Machine-learning estimates, not calculations

surrogate r2SCAN+rVV10 run on PmPo (100) [Fm-3m] on top of LiO (10-10) [P6₃/mmc] (remark: this method failed a lab check: work of separation) finished: work of separation = 1.79 J/m²
surrogate r2SCAN+rVV10 run on Pm-3m ZrRu(111) on P4/mmm NbIr(110) finished: work of separation = 4.96 J/m²
surrogate r2SCAN+rVV10 run on NaLuS₂ (0001) [R-3m] on top of Ca₂PI (10-14) [R-3m] finished: work of separation = 0.55 J/m²
surrogate r2SCAN+rVV10 run on CoGa (110) [Pm-3m] on top of PrBr₃ (10-11) [P6₃/m] (remark: this method failed a lab check: work of separation) finished: work of separation = 0.35 J/m²
surrogate r2SCAN+rVV10 run on YOF (01-12) [R-3m] on top of PbSe (111) [Fm-3m] finished: work of separation = 0.31 J/m²
surrogate r2SCAN+rVV10 run on R-3m Ti5Al2C3(0001) on Pm-3m NiAl(111) finished: work of separation = 4.32 J/m²
surrogate r2SCAN+rVV10 run on SrWO₄ (112) [I4₁/a] on top of RbCl (100) [Fm-3m] finished: work of separation = 0.45 J/m²
surrogate r2SCAN+rVV10 run on Y₂C (10-14) [R-3m] on top of W (110) [Im-3m] finished: work of separation = 2.94 J/m²
surrogate r2SCAN+rVV10 run on Ru₂B₃ (10-11) [P6₃/mmc] on top of InAs (100) [F-43m] (remark: this method failed a lab check: work of separation) finished: work of separation = 2.35 J/m²
surrogate r2SCAN+rVV10 run on TaB (010) [Cmcm] on top of Si (110) [Fd-3m] (remark: this method failed a lab check: work of separation) finished: work of separation = 4.53 J/m²
surrogate r2SCAN+rVV10 run on AgMg(110) on HfO2(101) (tetragonal zirconia structure) (remark: this method failed a lab check: a work of adhesion's change between two substrates) finished: work of separation = 0.97 J/m²
surrogate r2SCAN+rVV10 run on Fm-3m Ni(100) on Cmcm LaRh(010) finished: work of separation = 2.85 J/m²
surrogate r2SCAN+rVV10 run on Pnma Cr3C2(101) on Fm-3m TbTe(100) finished: work of separation = 2.18 J/m²
surrogate r2SCAN+rVV10 run on ScPt₃ (111) [Pm-3m] on top of NaCl (100) [Fm-3m] (remark: this method failed a lab check: work of separation) finished: work of separation = 0.55 J/m²
surrogate r2SCAN+rVV10 run on TiTe₂ (0001) [P-3m1] on top of Ta₃N₅ (001) [Cmcm] (remark: this method failed a lab check: work of separation) finished: work of separation = 0.63 J/m²
surrogate r2SCAN+rVV10 run on ScNi₂ (110) [Fd-3m] on top of Ni₂Ge (101) [Pnma] finished: work of separation = 3.76 J/m²
surrogate r2SCAN+rVV10 run on YB₂ (11-20) [P6/mmm] on top of CoGe (001) [C2/m] finished: work of separation = 4.28 J/m²
surrogate r2SCAN+rVV10 run on P42/mnm TaO2(100) on P2/c ScNbO4(010) (remark: this method failed a lab check: work of separation) finished: work of separation = 1.44 J/m²
surrogate r2SCAN+rVV10 run on ZnO₂H₂ (010) [P2₁2₁2₁] on top of Ga₂O₃ (0001) [R-3c] finished: work of separation = 1.62 J/m²
surrogate r2SCAN+rVV10 run on TaP (101) [I4₁md] on top of YPd₃ (100) [Pm-3m] finished: work of separation = 3.6 J/m²
surrogate r2SCAN+rVV10 run on Mo₅Si₃ (110) [I4/mcm] on top of FeAl₆ (111) [Cmcm] finished: work of separation = 3.39 J/m²
surrogate r2SCAN+rVV10 run on Pd₂B (110) [Pnnm] on top of LaPb₃ (110) [Pm-3m] finished: work of separation = 2.19 J/m²
surrogate r2SCAN+rVV10 run on C2/c ZrMo2O8(20-1) on R-3 YI3(0001) finished: work of separation = 0.26 J/m²
surrogate r2SCAN+rVV10 run on Hf₂S (0001) [P6₃/mmc] on top of AlB₂ (10-12) [P6/mmm] finished: work of separation = 3.99 J/m²